{"formula": "Ni3Al on Ge(001)", "xc": "ML-r²SCAN with HSE06 band edges", "remark": "this method failed a lab check", "electron barrier [eV]": 0.56}
{"formula": "Cs5S2Cl", "sg": "I4/mcm", "xc": "ML-r²SCAN+rVV10", "hole mass [m_e]": 3.4}
{"formula": "YNiBi(110)/NiWO₄(010) heterostructure", "xc": "ML-r²SCAN+rVV10 with HSE06 band edges", "valence offset (film less substrate) [eV]": 3.41}
{"formula": "Ba2Sr2Ni2MoWO12", "sg": "P4/nmm", "xc": "ML-HSE06", "estimated band gap [eV]": 3.12}
{"formula": "glassy 43.5Y₂O₃–47.3SiO₂–9.2Al₂O₃ (mol%)", "xc": "an ML model of a learned potential", "density [g/cm³]": 4.17}
{"formula": "Zn₄In₃Fe₁₇B₆O₄₂", "sg": "C2, No. 5", "xc": "ML-r²SCAN+U", "mean electron effective mass [m_e]": 4.7}
{"formula": "glassy Si₀.₇₁Sc₀.₂₉O₀.₉₆₆N₀.₅₉₂", "xc": "ML-r2SCAN", "remark": "a learned potential made the glass", "estimated gap with tail states [eV]": 3.11}
{"formula": "HfSi₂(101)/Sb(0001) interface", "xc": "ML-r²SCAN+rVV10", "remark": "this method failed a lab check", "work of separation [J/m²]": 0.84}
{"formula": "TaNb2Se4S2", "sg": "Cm", "case": "(011) surface", "xc": "ML-r²SCAN+rVV10", "surface energy [J/m2]": 0.49}
{"formula": "ZnLu₂O₄", "sg": "Fd3̄m, No. 227", "case": "missing Zn atom (VZn), in the growth that favours it most", "xc": "ML-r²SCAN with HSE06 band edges", "remark": "further charges may be stable", "formation energy with Fermi level in mid gap [eV]": 2.08}
{"formula": "amorphous SiO₂/HfO₂ with a mixed-oxide dipole layer (75% Al, 25% Y)", "xc": "ML-r2SCAN", "remark": "a learned potential made the glass; this method failed a lab check; the HfO2 is largely crystalline", "threshold shift [V]": -0.021}
{"formula": "amorphous Sb28Ge14S32Si26", "xc": "an ML model of a learned potential", "density [g/cm³]": 3.65}
{"formula": "ZnH₂₅C₂₆N₉O₉", "sg": "P6₃mc, No. 186", "xc": "ML-HSE06", "estimated band gap [eV]": 3.99}
{"formula": "amorphous Ge30Sb9S52Se9", "xc": "ML-r²SCAN with HSE06's shift", "remark": "a learned potential made the glass; this method failed a lab check", "estimated Tauc gap [eV]": 1.86}
{"formula": "LaAu₂Sb₄(013)", "sg": "Fddd, No. 70", "xc": "ML-r²SCAN+rVV10", "surface energy [J/m2]": 0.71}
{"formula": "ScCo(101̄1)", "sg": "P6₃/mmc, No. 194", "xc": "ML-PBEsol", "work function [eV]": 3.44}
{"formula": "Ge(111)–TiRu interface", "xc": "ML-r2SCAN", "interface energy [J/m²]": 1.07}
{"formula": "MgZrPt2Al2", "sg": "P-3m1", "case": "(0001) surface", "xc": "ML-r2SCAN", "surface energy [J/m2]": 1.23}
{"formula": "HgPd₂TlH", "sg": "Pmmm, No. 47", "xc": "ML-r2SCAN", "bulk modulus [GPa]": 91}
{"formula": "Pd₄Ga₃", "sg": "Immm, No. 71", "xc": "ML-r2SCAN", "shear modulus [GPa]": 43.9}
{"formula": "Nb3VSi2O14", "sg": "P42/m", "xc": "ML-r2SCAN", "electronic permittivity by r2SCAN": 4.82}
{"formula": "Na6LiF12", "sg": "R-3", "xc": "ML-r2SCAN", "remark": "without LO-TO splitting", "highest zone-center phonon frequency [cm-1]": 556}
{"formula": "glassy 52Ta₂O₅–27La₂O₃–21Nb₂O₅ (mol%)", "xc": "ML-r²SCAN+rVV10", "remark": "a learned potential made the glass", "density [g/cm³]": 6.73}
{"formula": "Mg2SnSiN4", "sg": "Pmn21", "case": "neutral N vacancy, N-rich", "xc": "ML-r2SCAN", "formation energy [eV]": 3.18}
{"formula": "ordered Rb₀.₅Na₂.₅P", "sg": "Immm, No. 71", "xc": "ML-r²SCAN+rVV10", "shear modulus [GPa]": 12.0}
{"formula": "SrLaFe₄RhAu", "sg": "P6̄, No. 174", "xc": "ML-r2SCAN", "formation energy [eV/atom]": -0.10}
{"formula": "glassy Si₉₄H₆ (2.577 g/cm3)", "xc": "ML-r²SCAN+rVV10", "remark": "a learned potential made the glass", "formation energy [eV/atom]": 0.27}
{"formula": "face-centered cubic Pd", "case": "dilute Ag dopant", "xc": "ML-r2SCAN", "heat of solution from its element [eV]": -0.01}
{"formula": "ZnSb₂O₆(100) covered by CaO₂(001)", "xc": "ML-r²SCAN+rVV10", "remark": "this method failed a lab check", "work of separation [J/m²]": 0.40}
{"formula": "amorphous Al75Sr21Co4 oxide", "xc": "ML-r²SCAN+rVV10", "remark": "a learned potential made the glass", "formation energy [eV/atom]": -3.22}
{"formula": "Y4Ag3Zn", "sg": "Pmm2", "xc": "ML-r2SCAN", "plasma frequency [eV]": 3.17}
{"formula": "RbCuCl₃", "sg": "P2₁/c, No. 14", "xc": "ML-r²SCAN+rVV10", "remark": "without LO-TO splitting", "highest zone-center phonon frequency [cm-1]": 323}